Estimates for ideal, clean interfaces

ML-estimated r2SCAN+rVV10 gives a film of cubic Cu(110) on hexagonal LaCu2(10-10) an ideal work of separation of 3 J m-2.
ML-estimated r2SCAN+rVV10 predicts that a film of tetragonal RuO2(110) on hexagonal Lu(0001) has an ideal work of separation of 5.84 J m-2.
ML-estimated r2SCAN+rVV10 gives a film of hexagonal Ta4AlC3(0001) on hexagonal Ta2AlC(0001) an ideal work of separation of 6.6 J m-2.
ML-estimated r2SCAN+rVV10 gives a film of orthorhombic LaInO3(100) on cubic Cu3TaSe4(110) an ideal work of separation of 0.94 J m-2.